YC6H2O4N2·2H2O (space group P-1), (010) surface, from the bulk band edges; ML-r2SCAN+rVV10; ionisation energy 6.89 eV
O7 Pb1 Sm2 Zr1 (space group P2/c), (11-1)-oriented surface, from the bulk band edges; ML-r2SCAN+U (remark: 4f levels left out); ionisation energy 6.62 eV
O7 P2 Sn1 Zn2 (space group Cmcm), (001)-oriented surface, from the bulk band edges; ML-hybrid DFT (HSE06); ionisation energy 6.75 eV
Ag2 Pb1 S4 Si1 (space group Pmn21), (010)-oriented surface, from the bulk band edges; ML-hybrid DFT (HSE06); ionisation energy 5.99 eV
Mg3 N2 (space group P63/mmc), (10-13)-oriented surface, from the bulk band edges; ML-DFT (r2SCAN); ionisation energy 4.08 eV
Be3 O4 (space group Pbam), (110)-oriented surface, from the bulk band edges; ML-hybrid DFT (HSE06); ionisation energy 8.62 eV
NbSb31O48 (space group P1), (112) surface, from the bulk band edges; ML-r2SCAN+rVV10; ionisation energy 4.25 eV
Ca5 O6 Sr1 (space group C2/m), (510)-oriented surface, from the bulk band edges; ML-DFT (r2SCAN); ionisation energy 4.26 eV
Be1 S2 Zn1 (space group Cm), (010)-oriented surface, from the bulk band edges; ML-DFT (r2SCAN); ionisation energy 6.30 eV
In1 Mg3 N3 (space group P42/nmc), (101)-oriented surface, from the bulk band edges; ML-hybrid DFT (HSE06); ionisation energy 4.49 eV
I1 O6 Ra2 Rb1 (space group R-3), (0001)-oriented surface, from the bulk band edges; ML-DFT (r2SCAN); ionisation energy 3.51 eV
Ag1 Cl13 W6 (space group P-1), (010)-oriented surface, from the bulk band edges; ML-hybrid DFT (HSE06); ionisation energy 6.67 eV
C16H16F3NO4 (space group P-1), (22-1)-oriented surface, from the bulk band edges; ML-hybrid DFT (HSE06); ionisation energy 6.34 eV
As1 Cd3 Ga1 S7 (space group Pnma), (101)-oriented surface, from the bulk band edges; ML-r2SCAN+rVV10; ionisation energy 6.01 eV
Li3AsO4·8H2O (space group P1), (11-1)-oriented surface, from the bulk band edges; ML-hybrid DFT (HSE06); ionisation energy 7.62 eV
As4 Cu2 Mg2 Sr3 (space group P-3m1), (10-12)-oriented surface, from the bulk band edges; ML-hybrid DFT (HSE06); ionisation energy 3.26 eV